Every entry in this file is a machine-learned estimate of what the listed functional would return, not a calculated or measured result. Some random noise has been added.

For the Mn_Ge–Naᵢ complex in zinc-blende Si₀.₅Ge₀.₅ (alloy with ordered site occupancy), the pair binding energy (positive means attraction) for neutral defects at the ML-estimated HSE06 level of theory is 1.9 eV.
This section concerns the Li_i defect at the Nb3Ge/SiGe(110) interface (remark: an idealized interface), whose best-site segregation energy in ML-estimated r2SCAN is -0.9 eV.
Evaluating the binding energy of the complex (neutral pair from neutral constituents, energy cost of separating the pair) for a vacancy of In next to Au on In's site in bixbyite In2O3 (Ia-3) with ML-estimated HSE06 gives 0.89 eV.
Applied to Os(0001) on TaN(10-11) (ε-TaN structure) with 9.0 atoms/nm² of S trapped beneath the film (remark: not checked against measurements), ML-estimated r2SCAN gives the relaxed adhesion energy (work per area to split the interface, minimized over which surface keeps the impurity) as about 1.4 J/m2.
Here the best-site segregation energy for the F_i defect at the amorphous Dy0.9Si0.1O1.55/SiGe(001) interface (remark: an idealized interface; a learned potential made the glass) is given by ML-estimated r2SCAN as about -3.4 eV.
In the ML-estimated r2SCAN description of an extra Sc atom between lattice sites at the boundary between Ge(111) and a film of CoSi2 (fluorite type) (remark: an idealized interface), the dopant segregation energy is -2.2 eV.
ML-estimated r2SCAN+rVV10 puts the work of adhesion (energy per area to part the interface into relaxed surfaces, leaving the impurity where the energy is lower) for the Cu(111)/B-terminated ZrB2(0001) (aluminium diboride type) interface after the addition of O at a dose of 3.3e14 cm^-2 (remark: this method has passed no lab check, and failed one on pairs that react) at 3.0 J/m2.
For TiN(001) on ZnTiO3(10-14) (ilmenite type) with 1.1e15 atoms/cm² of N between them (remark: not checked against measurements), the relaxed separation work at the ML-estimated r2SCAN level of theory is 0.07 J/m2.
ML-estimated HSE06 | the F_i defect added to a vacancy whose nearest neighbours include one Te in diamond cubic elemental silicon (remark: all defects neutral) | interstitial trapping energy | 3.0 eV
Here the interfacial work of separation for a film of Pd(001) on Pd-terminated PdCoO2(0001) (delafossite type) with 9.7 N atoms per square nanometre at the interface (remark: this method has passed no lab check, and failed one on pairs that react) is given by ML-estimated r2SCAN+rVV10 as 2.84 J/m2.
[ML-estimated r2SCAN] The dopant segregation energy (positive if the dopant prefers the semiconductor interior to every interface site) for an interface between Na (bcc) and Ge(111) containing substitutional Se on the Ge site (remark: an idealized interface) is -2.5 eV.
According to ML-estimated r2SCAN+rVV10, the interfacial work of separation for Re(0001) bonded to MoC(10-10) (tungsten carbide type) with N at 8.6 atoms per nm² in between (remark: this method has passed no lab check, and failed one on pairs that react) equals 2.6 J/m2.
The segregation energy (dopant energy at the best interface site minus that inside the semiconductor) for substitutional Si on the Ge site in the interfacial region of amorphous PrYO3/Ge(001) (remark: an idealized interface; a learned potential made the glass), according to ML-estimated r2SCAN, is -1.74 eV.
Within the ML-estimated HSE06 approximation, the binding energy of the complex (energy released on pairing) for neutral pair from neutral constituents for the (Cu_Ga–V_As) defect complex in cubic gallium monoarsenide takes the value about 1.7 eV.
ML-estimated HSE06 puts the pairing energy (neutral pair from neutral constituents, positive = bound) for the Hf–Pd complex (Hf_Si–Pd_Si) in zinc-blende SiGe (No. 216, an ordered alloy) at 0.8 eV.
According to ML-estimated r2SCAN+rVV10, the relaxed separation work (lower of the values for leaving the impurity on the film or on the substrate) for the Ta(110)/N-terminated Ta2N(-12-11) (ε-Fe2N type) stack with an amount of Zr equivalent to 1/2 ML between the layers (remark: this method has passed no lab check, and failed one on pairs that react) equals 3.06 J/m2.
As for a Sb vacancy adjacent to substitutional Ba on the Ga site (V$_\text{Sb}$–Ba$_\text{Ga}$) in gallium antimonide, the binding energy E$_{b}$ for neutral pair from neutral constituents (isolated defects minus complex) with ML-estimated HSE06 comes out at 2.33 eV.
The value we adopt for the ML-estimated r2SCAN+rVV10 relaxed film-substrate work of separation of W(110) in contact with HfO2(110) (polar orthorhombic hafnia structure) across an interface containing Cl impurities at 8.2e14 cm⁻² (remark: this method failed a lab check: a work of adhesion's change between two substrates) is 0.6 J/m2.
